Surrogate-model predictions

Compound	Functional	Remark	Work of separation [J/m²]
orthorhombic GdAlO3(001) on monoclinic InNbO4(010)	ML-r²SCAN+rVV10	-	1.73
tetragonal CoSn2(101) on orthorhombic FeP2(010)	ML-r²SCAN+rVV10	this method failed a lab check: work of separation	2
cubic YAg(110) on orthorhombic V2C(010)	ML-r²SCAN+rVV10	-	3.36
cubic La(111) on cubic ZnAl2O4(111)	ML-r²SCAN+rVV10	this method failed a lab check: work of separation	3.32